Estimates, from a fitted model

Columns: ML-estimated indentation hardness [GPa]; ML-estimated Debye θ [K]
Bi1.61Sb0.39Pt: 5.01 200
Ti0.53V0.47C: 33.2 910
Nb0.85Gd0.15C0.93: 18.9 630
V3PO6: 10.5 540
Fe2.15Ni0.89B1.11Ir5: 6.6 340
GeMg: 3.53 350
AgBi(AsS3)2: 1.23 210
CrFeMnNiSi: 6.8 480